# Properties predicted by machine learning for real and hypothetical materials (not simulated directly)

According to ML-r2SCAN, the cubic Cu2CdGa(100) surface (space group F-43m) has a surface energy σ of 0.86 J/m².

According to ML-r2SCAN, triclinic Ac5Ir4Rh5O24 (space group P-1) has a predicted E_g of 0.00 eV.

At the ML-r2SCAN+rVV10 level, triclinic MgAl2Te4 (space group P-1) (temperature: 300) shows an average LTC at room temperature excluding isotope scattering, from r2SCAN Boltzmann transport calculations of 3.6 W/mK.

According to ML-r2SCAN, orthorhombic Ba6Au5 (space group Immm) has a bulk modulus B_0 of 28.5 GPa.

At the ML-HSE06 level, Ni on O's site in YTaO4 (space group P2/c) (remark: further charges may be stable) shows a (+/0) defect level above the top of the valence band of 3.47 eV.

At the ML-r2SCAN+rVV10 level, the Mo(110)/monolayer WSSe (Se side down) junction shows an unrelaxed interfacial cleavage energy of 1.35 J/m².

At the ML-r2SCAN level, orthorhombic HfZr8Co3B12 (space group Pmmm) shows a bulk modulus B_0 of 203 GPa.

According to ML-RPBE, the (10-14) surface of LaSmO2 (space group R-3m) has a RPBE ΔE_ads(*C) of 2.98 eV.